# Estimates from a network trained on simulations for known or invented materials (not simulated directly)

With ML-r²SCAN with hybrid band edges, we obtain for amorphous Be2Ho2O5 on GaN (remark: a learned potential made the glass; this method failed a lab check; 4f levels left out) an electron barrier of 1.92 eV.